an ML model of the study of adsorption in HSE06 (starting from r²SCAN's structures) gives the (010) surface of Cd2SnSiN4 (Pmn21) a CO adsorption energy (HSE06) of -0.73 eV.
ML-r2SCAN meta-GGA predicts that a Mo₂B/InP(100) stack has a γ_int of 1.03 J/m^2.
ML-r2SCAN meta-GGA gives ZrTaNb6 (Amm2) a formation energy per atom of 0.05 eV per atom.
ML-r²SCAN with HSE06 band edges predicts that N at the O position in scandium indium oxide (ScInO₃) (R3̄, rhombohedral) (remark: further charges may be stable) has an ε(1-/0) − Ev of 2.32 eV.
ML-r²SCAN+rVV10 gives Ba₁₃LaZrTiN₇ (P4mm, tetragonal) a formation energy per atom of -0.78 eV per atom.
ML-r²SCAN+U predicts that InVO(AsO₄) (Pnma, orthorhombic) has a G of 57 GPa.
ML-HSE06 hybrid DFT gives the (1 1 0) facet of magnesium palladium oxide (Mg₂PdO₄) (Cmmm, orthorhombic) (from the bulk band edges) an ionization potential (IP) of 5.17 eV.
ML-RPBE predicts that the (0 1 0) facet of titanium vanadium selenide (TiV₂Se₄) (Cm, monoclinic) has a N adsorption energy (RPBE) of 0.16 eV.
ML-r²SCAN+rVV10 predicts that K₄RbAgSeBrCl₃ (P2₁/c, monoclinic) has a me* of 0.45 m_e.
ML-r²SCAN+rVV10 predicts that SiBCNH₃I₅ (P2₁/m, monoclinic) has a me* of 1.37 m_e.
ML-r²SCAN+U predicts that Tl2Fe4NiC2O12 (P-62m) has a formation energy per atom of -1.43 eV per atom.
ML-r²SCAN+rVV10 with HSE06 band edges gives the tetragonal BaSe₃(001)/cubic KMgF₃(100) interface a barrier height for holes going from BaSe₃ to KMgF₃ of 2.85 eV.